{"formula": "ordered Al0.875Ga0.125CrO4F", "sg": "No. 167", "case": "300 K", "xc": "ML-r²SCAN+rVV10", "isotopically pure lattice thermal conductivity [W/(m K)]": 4.7}
{"formula": "Y2MgTiBi2O9", "sg": "Cmcm", "xc": "ML-HSE06", "remark": "without LO-TO splitting", "highest-frequency Γ mode without LO–TO splitting [cm^-1]": 797}
{"formula": "BiOBr monolayer contacted by HfSiS", "xc": "ML-r²SCAN+rVV10 with HSE06 band edges", "remark": "this method failed a lab check", "Schottky barrier to the conduction band [eV]": -0.07}
{"formula": "Pd4Al3", "sg": "No. 71", "xc": "ML-r2SCAN", "E_form [eV/atom]": -0.84}
{"formula": "RaMgFe4O8", "sg": "No. 162", "xc": "ML-PBEsol+U", "ε(0)": 15.8}
{"formula": "(110) BaAg5Ga2 surface", "sg": "No. 71", "xc": "ML-RPBE", "adsorption energy of atomic hydrogen at the GGA-RPBE level [eV]": -0.01}
{"formula": "non-crystalline Pt0.49Si0.39H0.12 (mass density 2.418 g cm⁻³)", "xc": "ML-r2SCAN", "remark": "a learned potential made the glass", "static relative permittivity": 15.7}
{"formula": "C5H3CoN8NaO2", "sg": "C2/c", "xc": "ML-r²SCAN+rVV10", "effective mass of holes [mₑ]": 14.6}
{"formula": "non-crystalline Te0.46Sr0.21Zn0.21Si0.12O1.58", "xc": "ML-r2SCAN", "remark": "a learned potential made the glass", "static relative permittivity": 13.7}
{"formula": "yttrium", "sg": "No. 229", "case": "Nb in dilute solid solution", "xc": "ML-r2SCAN", "solution energy relative to the elemental solute [eV]": 1.07}
{"formula": "Zr3Co2Ru", "sg": "Cmmm", "xc": "ML-r2SCAN", "predicted energy band gap [eV]": 0.00}
{"formula": "CdAl2SiSb4", "sg": "No. 121", "xc": "ML-HSE06", "ε(0)": 12.3}
{"formula": "PdS2 monolayer contacted by Ta2Se", "xc": "ML-r²SCAN+rVV10 with HSE06 band edges", "remark": "this method failed a lab check", "Schottky barrier to the conduction band [eV]": 0.39}
{"formula": "SrZn4O5", "sg": "No. 12", "case": "point defect Sr(i)", "xc": "ML-r²SCAN with HSE06 band edges", "remark": "further charges may be stable", "donor level (+/0) above Ev [eV]": 2.84}
{"formula": "non-crystalline S0.39Sb0.32Y0.29", "xc": "ML-r²SCAN+rVV10", "remark": "a learned potential made the glass", "ΔEf [eV/atom]": -1.13}
{"formula": "C9H4Ag2Br2O3", "sg": "No. 15", "xc": "ML-r²SCAN+rVV10", "E_form [eV/atom]": -0.17}
{"formula": "Fdd2 Au2O3(110) on P41212 TeO2(100), fit 2", "xc": "ML-r²SCAN+rVV10", "remark": "this method failed a lab check", "work of interfacial separation [J/m²]": 1.29}
{"formula": "P4ON6", "sg": "Pnnm", "case": "C on O's site", "xc": "ML-DD-RSH-CAM", "remark": "further charges may be stable", "donor level (+/0) above Ev [eV]": 1.30}
{"formula": "K3TiVNi2S6", "sg": "No. 8", "case": "300 K", "xc": "ML-r²SCAN+rVV10", "isotopically pure lattice thermal conductivity [W/(m K)]": 1.50}
{"formula": "VPt on ZnO(10-10)", "xc": "ML-r²SCAN with HSE06 band edges", "remark": "this method failed a lab check", "Schottky barrier to the conduction band [eV]": -0.13}
{"formula": "FePd electrode on amorphous Al2O3, with 7 interfacial O atoms per nm²", "xc": "ML-r2SCAN", "remark": "a learned potential made the glass", "work of separation W_sep without relaxation [J/m²]": 2.21}
{"formula": "DyAgTe2", "sg": "No. 164", "xc": "ML-r²SCAN+rVV10", "effective mass of holes [mₑ]": 0.33}
{"formula": "Ca2ZnAs2", "sg": "No. 72", "case": "300 K", "xc": "ML-r²SCAN+rVV10", "isotopically pure lattice thermal conductivity [W/(m K)]": 2.59}
{"formula": "Sr2SnSe5", "sg": "P21/c", "xc": "ML-r²SCAN+rVV10", "electron effective mass [mₑ]": 0.84}